Estimates, from a fitted model

Columns: ML-estimated Vickers hardness H_V [GPa]; ML-estimated Debye θ [K]; ML-estimated shear modulus [GPa]; ML-estimated coefficient of thermal expansion [10⁻⁶/K]
Yb2P, 2.66 220 30.0 17
Yb3In5O12, 10.7 416 67 7.7
EuMg2Zn2Co2Si4, 7.0 376 62 12
SmAgTeS, 1.76 202 24.0 13
ordered Si0.5Sn0.5S2, 2.20 230 13.0 11
FeSbNiMn, 3.37 267 40.9 13
Sr0.02Ca0.98B6, 26.3 844 88 5.0
Fe0.5Mg0.5SiN2Yb0.02O0.03, 15.3 732 94 5.2
Al4GeSb2Te, 4.02 297 30.8 5.6
PtSb0.57In0.04Bi1.31 (Pa-3, no. 205), 5.1 202 38.3 11
SrCdC2O6, 2.85 387 31.5 14
Hf5MnAs3, 7.0 292 76 10
NiW6, 11.7 365 141 6.0
Ta5Ge3, 9.3 346 102 8
W3S, 9.6 273 91 6.3
CsLu2Cu3Ta5, 4.43 177 31.9 11
magnesium dodecaboride (MgB12), 38.3 1262 194 6.0
CaZn(CO3)2 (R-3, no. 148), 4.16 516 43.8 13
Cr5GeB2 (I4/mcm, no. 140), 12.9 613 138 10
Cr2Ga0.9Al0.1C, 5.3 536 95 12
HfPbTaTiVC5, 13.7 394 102 7.2
C0.95Mn0.05O (P63/mmc), 2.02 215 4.83 20
MgGeRh, 5.1 327 50 13
ZnMoO3, 8.3 480 70 8
Mn0.798V1.862Rh5B2, 7.8 400 100 10
PrSbO4, 6.9 421 62 7.9
Tl0.85Cs0.15Cl, 0.234 123 7.3 33
Bi0.25Fe0.75CoNi, 2.82 324 58 12
Mg3Sb2Tl4As8Se20, 0.78 172 13.8 17
Nd3Fe5Si3O18, 8.9 498 66 7.7
NbPO, 12.3 516 100 7.2
Mg0.6Ni0.4SiO3, 11.0 735 86 9